ML-r2SCAN predicts that orthorhombic KRbH10N4 in No. 42 has an electronic polarisability of 13.5 Å³ per formula unit. ML-r²SCAN+D4 gives YGeSb4 in Cmc21 a net magnetic moment of 0.000 μB per atom. ML-r²SCAN+rVV10 gives monoclinic Na5YCdSnBr12 in No. 9 a highest phonon frequency of 219 cm-1. ML-r²SCAN+rVV10 gives monoclinic Cs2RbCa6Al2O2 in No. 12 a Young's modulus of 22.6 GPa. ML-r²SCAN shifted to the HSE06 gap predicts that rhombohedral IrSc3O6 in No. 148 has an onset of direct absorption at 10 per μm of 4.48 eV. ML-r2SCAN predicts that ZnSrO2 in C2/m has an electron polaron mass of 0.56 m_e. ML-r2SCAN predicts that amorphous Fe57Co20B20W3 (remark: a learned potential made the glass) has a mean bond length of 2.470 Å. ML-r²SCAN+rVV10 predicts that the cubic CoAl(110)/inverse perovskite Ti3InN(100) interface has a shortest distance across of 2.15 Å.